| Crystal | Functional | Interfacial energy [J m⁻²] |
|---|---|---|
| SnP3/Si(111) interface, with segregated Cl | ML-r2SCAN | 0.12 |
| IrO2/ZnO(0001) interface | ML-r2SCAN | 1.17 |
| ScIr/N-terminated diamond(110) interface | ML-r2SCAN | 4.38 |
| WNi4/GaAs(110) interface | ML-r2SCAN | 0.93 |
| YPd3/Ga2AsSb(001) interface | ML-r2SCAN | 0.16 |
| HfGe/AlSb(110) interface | ML-r2SCAN | 1.03 |
| HfW2/InAs(110) interface | ML-r2SCAN | 0.60 |
| RhGe/ZnTe(001) interface | ML-r2SCAN | 1.10 |
| IrSn on GaN(10-10) | ML-r2SCAN | 1.57 |
| YAs on SiGe(110) | ML-r2SCAN | 1.02 |
| Nb3Ga2/AlGaAs2(001) interface | ML-r2SCAN | 0.95 |
| NiSb2/ZnSe(001) interface | ML-r2SCAN | 0.91 |
| TiGa3/CdZnTe2(110) interface | ML-r2SCAN | 1.05 |
| PdBi2/Si(110) interface, with segregated Te | ML-r2SCAN | 0.64 |
| Hf2Ni on O-terminated diamond(001) | ML-r2SCAN | -5.82 |
| YB2/ZnSe(001) interface | ML-r2SCAN | -0.26 |
| ErAs/Ge(001) interface | ML-r2SCAN | 0.88 |
| Ni2B on O-terminated diamond(001) | ML-r2SCAN | -0.88 |
| Rh/O-terminated diamond(111) interface | ML-r2SCAN | -0.21 |
| Sn on Cd2SeTe(001) | ML-r2SCAN | 0.33 |
| MoPt2Si3/c-BN(110) interface | ML-r2SCAN | 3.50 |
| Zr5Ge3/InAlP2(001) interface | ML-r2SCAN | -0.17 |
| Sc5Pb3 on Si(110), with segregated Er | ML-r2SCAN | -0.29 |
| TaIr3/InP(001) interface | ML-r2SCAN | 0.97 |